Approximate values from a learned model for possibly hypothetical materials.

At the ML-r2SCAN level, the Al₂PdIr (101) surface (space group P4/mmm, no. 123) shows a WF of 4.6 eV.
According to ML-r2SCAN, In₂Ag₆Sr (space group P2/m, no. 10) has an E_form of -0.2 eV/atom.
At the ML-HSE06 level, interstitial H in In2AsP (space group I-42d) (remark: further charges may be stable) shows an E(0/+) - E_VBM of 0.9 eV.
According to ML-r²SCAN+rVV10, single-layer MoTe₂ contacted by 1T-TaS₂ has a work of separation without relaxation of 0.3 J/m^2.
According to ML-r²SCAN+rVV10, BL Mn₂CSe₂ (remark: this method failed a lab check) has a W_sep of 0.34 J/m^2.
At the ML-r²SCAN+rVV10 level, the Na₂BSO₄F₃ (101) surface (space group P-1, no. 2) shows an ionization potential of 7.5 eV.
At the ML-r2SCAN level, RhRu₂Ir₃Ca₃ (space group I4₁/amd, no. 141) shows an E_form of -0.3 eV/atom.
According to ML-r2SCAN, the W₆Sc₂YN₁₂ (111) surface (space group Fmm2, no. 42) has a r²SCAN ΔE_ads(H) of -1.4 eV.